C17H13FO4S (P-1)
functional: ML-r2SCAN+rVV10
B0: 12.6 GPa